{"formula": "HfTe2", "sg": "P-3m1", "case": "neutral Te vacancy, Te-rich", "xc": "ML-DFT (r2SCAN)", "E_form [eV]": 3.11}
{"formula": "TaZrO4", "sg": "Imm2", "case": "neutral O vacancy, O-rich", "xc": "ML-DFT (r2SCAN)", "E_form [eV]": 5.98}
{"formula": "PaTl3Te3Pd2O16", "sg": "P4/mmm", "case": "neutral O vacancy, O-rich", "xc": "ML-DFT (r2SCAN)", "E_form [eV]": 1.76}
{"formula": "Sn2Lu2O7", "sg": "P2_1/c", "case": "neutral Sn vacancy, Sn-rich", "xc": "ML-DFT (r2SCAN)", "E_form [eV]": 8.78}
{"formula": "FeIn2B3O9", "sg": "P-3c1", "case": "neutral O vacancy, O-rich", "xc": "ML-DFT (r2SCAN)", "E_form [eV]": 5.28}
{"formula": "GaScMgO4", "sg": "P2/m", "case": "neutral O vacancy, O-rich", "xc": "ML-hybrid DFT (HSE06)", "E_form [eV]": 5.19}
{"formula": "SnCoMg", "sg": "P4/nmm", "case": "neutral Sn vacancy, Sn-rich", "xc": "ML-DFT (r2SCAN)", "E_form [eV]": 2.17}
{"formula": "Ti4ScN5", "sg": "C2/m", "case": "neutral Sc vacancy, Sc-rich", "xc": "ML-DFT (r2SCAN)", "E_form [eV]": 3.85}
{"formula": "BaBi3", "sg": "Pm-3m", "case": "neutral Ba vacancy, Ba-rich", "xc": "ML-r²SCAN+rVV10", "E_form [eV]": 3.36}
{"formula": "Sn2Ag8Ca5Ba5", "sg": "P3m1", "case": "neutral Ag vacancy, Ag-rich", "xc": "ML-r²SCAN+rVV10", "E_form [eV]": 0.37}
{"formula": "Sn3MgSr3", "sg": "C2/m", "case": "neutral Sr vacancy, Sr-rich", "xc": "ML-DFT (r2SCAN)", "E_form [eV]": 2.25}
{"formula": "TiGa35N36", "sg": "P3m1", "case": "neutral N vacancy, N-rich", "xc": "ML-DFT (r2SCAN)", "E_form [eV]": 2.39}
{"formula": "RbC4O3N2H4I", "sg": "P2_1/c", "case": "neutral I vacancy, I-rich", "xc": "ML-DFT (r2SCAN)", "E_form [eV]": 2.81}
{"formula": "Sn2In3Cu3Co2Y5", "sg": "Cm", "case": "neutral Cu vacancy, Cu-rich", "xc": "ML-DFT (r2SCAN)", "E_form [eV]": 0.74}
{"formula": "Sr8K", "sg": "I4/mmm", "case": "neutral K vacancy, K-rich", "xc": "ML-r²SCAN+rVV10", "E_form [eV]": 0.63}
{"formula": "Al5AuS8", "sg": "P-42m", "case": "neutral Al vacancy, Al-rich", "xc": "ML-r²SCAN+rVV10", "E_form [eV]": 4.15}
{"formula": "BiSnTe3", "sg": "P-31m", "case": "neutral Sn vacancy, Sn-rich", "xc": "ML-r²SCAN+rVV10", "E_form [eV]": 1.47}
{"formula": "Mn2Sc3Sb3O14", "sg": "R-3m", "case": "neutral O vacancy, O-rich", "xc": "ML-r²SCAN+U", "E_form [eV]": 3.47}
{"formula": "TiAlLaSrO6", "sg": "F-43m", "case": "neutral La vacancy, La-rich", "xc": "ML-DFT (r2SCAN)", "E_form [eV]": 12.92}
{"formula": "Mo3W13S31", "sg": "R3m", "case": "neutral S vacancy, S-rich", "xc": "ML-HSE06+D3", "E_form [eV]": 3.00}
{"formula": "Hf2MgCaN4", "sg": "P4/mmm", "case": "neutral N vacancy, N-rich", "xc": "ML-DFT (r2SCAN)", "E_form [eV]": 2.93}
{"formula": "GaBa3N3", "sg": "P6_3/m", "case": "neutral N vacancy, N-rich", "xc": "ML-DFT (r2SCAN)", "E_form [eV]": 0.83}
{"formula": "V3GaN2", "sg": "P6_3/mmc", "case": "neutral N vacancy, N-rich", "xc": "ML-DFT (r2SCAN)", "E_form [eV]": 2.31}
{"formula": "C15H17N5S2", "sg": "P-1", "case": "neutral N vacancy, N-rich", "xc": "ML-DFT (r2SCAN)", "E_form [eV]": 0.99}